Q: What does ML-DFT (r2SCAN) give for Hf$_2$Si/InP (110)?
A: The specific interfacial energy is 0.40 J/m².

Q: What does ML-DFT (r2SCAN) give for LaSc$_5$IrRh$_3$ [#160]?
A: The predicted E$_g$ is 0.00 eV.

Q: What does ML-DFT (r2SCAN) give for the (101) surface of Zr2NbC [C2/m]?
A: The workfunction is 3.61 eV.

Q: What does ML-DFT (r2SCAN) give for Yb$_3$Sc$_5$O$_{12}$ [#230] (T = 300 K)?
A: The κ$_L$ (isotopically pure) is 2.74 W/mK.

Q: What does ML-r2SCAN+rVV10 with HSE06 band edges give for the trigonal SiTe$_2$ (0001)/rhombohedral MgCN$_2$ (11-20) contact, coincidence cell 2 (remark: this method failed a lab check)?
A: The electron injection barrier is 4.11 eV.

Q: What does ML-r2SCAN+rVV10 give for amorphous SiO$_2$-In$_2$O$_3$-B$_2$O$_3$-GeO$_2$ (molar ratio 80.5:10.9:4:4.6) (remark: a learned potential made the glass)?
A: The E$_{form}$ is -2.65 eV atom⁻¹.

Q: What does ML-r2SCANh give for BiInO$_3$ (bismuth indate) [#62]?
A: The static dielectric constant is 50.2.

Q: What does ML-DFT (r2SCAN) give for Ca3La2Mg3Sc4NiSn2 [P31m]?
A: The plasma frequency is 1.64 eV.

Task: estimate the ML-HSE06 + SOC result for the InAs/Al$_{0.1875}$In$_{0.8125}$As heterojunction, coherently strained to (001)-oriented GaSb (remark: this method failed a lab check).
Answer: conduction band step from InAs to In$_{0.8125}$Al$_{0.1875}$As 0.25 eV

Task: estimate the ML-hybrid DFT (HSE06) result for Ba2CuHf2O7 [C2/c].
Answer: electronic part of the relative permittivity (ε$_{el}$) 4.08

Q: What does ML-DFT (r2SCAN) give for LaNi2 [Fd-3m] (remark: without LO-TO splitting)?
A: The ω$_{max}$(Γ) is 215 1/cm.

Task: estimate the ML-DFT (r2SCAN) result for the (20-1) surface plane of Li$_8$Ca$_5$MgSi$_4$N$_{12}$ [#10].
Answer: IP 3.21 eV

Task: estimate the ML-hybrid DFT (HSE06) result for Ti$_2$Cd$_5$Si$_3$N$_{10}$ [#46].
Answer: predicted E$_g$ 2.55 eV

Q: What does ML-DFT (r2SCAN) give for HfGeB$_6$O$_{13}$ [#141]?
A: The electron band mass is 2.02 mₑ.

Task: estimate the ML-r2SCANh result for NaNpSbO$_6$ [#149].
Answer: electronic part of the relative permittivity (ε$_{el}$) 3.49

Task: estimate the ML-DFT (r2SCAN) result for the (101) surface plane of Sr$_4$ZrTi$_3$O$_{12}$ [#107].
Answer: surface energy γ 1.29 J/m²